Estimates, from a fitted model

# ML-estimated Young's modulus [GPa]; ML-estimated compression modulus [GPa]; ML-estimated energy of formation [eV/atom]
N2 Si3 Ti3 Zr2 = 300 173 -1.29
Rh1 Si2 = 130 183 -0.50
ErNi4Ag0.1Au0.9 = 180 161 -0.38
C3 Ge5 Mg6 Zr5 = 170 104 -0.62
Al1 Li4 O6 Te1 = 160 98 -2.32
Pr1.8Dy0.2Re3B6 = 300 215 -0.50
Co1 V2 = 190 202 -0.15
Co0.1V0.9Si0.964 = 280 174 -0.53